Estimates, from a fitted model

For each compound: ML-estimated index of refraction; ML-estimated thermal conductivity [W/(m K)]; ML-estimated shear modulus [GPa]; ML-estimated band gap [eV]
LiNdO2 | 2.00 2.47 54 5.08
Si2P2O | 2.58 11.2 33 2.50
KAgSn2N2 (R-3) | 2.94 2.48 28 1.07
Ti2Ge3P6O25 | 1.74 3.74 43 3.79
H8PdCl6N2 | 1.77 1.58 7.5 2.46
CeP7 | 3.72 3.88 32 0.61
AlGa2FeO6 (R-3) | 2.10 7.4 100 2.71
SeMo3S7Cl6 | 2.41 1.59 10 1.73
Er2Sn4CN6 | 2.88 3.05 46 1.60
ZrLiF5 | 1.44 2.69 28 8.83
Li2Na4Be2O5 | 1.58 3.13 36 4.90
Ca0.35Sr0.33Cu0.288Mg0.032F2 | 1.45 1.87 32 4.57
ordered Al0.25In0.75Sb | 3.85 5.3 24 0.63
GaI | 2.80 1.13 11 2.50
SmSnPO6 | 1.81 4.55 61 4.88
CuCl2(H2O)6 | 1.56 2.03 12 3.58
Al2Pd3Si3O12 | 1.99 7.5 90 2.73
CeAl2HgS6 | 2.35 0.89 22 2.30
CsSmAuBr3Cl4 | 1.88 0.412 6.3 2.21
K2Ca2Se3O12 | 1.58 1.67 20 4.80
CsIF2 | 1.61 0.69 7.4 3.14
CsGaSiO4 | 1.63 2.44 27 6.20
Na6Sn0.9Pb0.1O5 | 1.70 3.06 34 3.26
SrAu2F8 | 1.52 1.00 9 3.49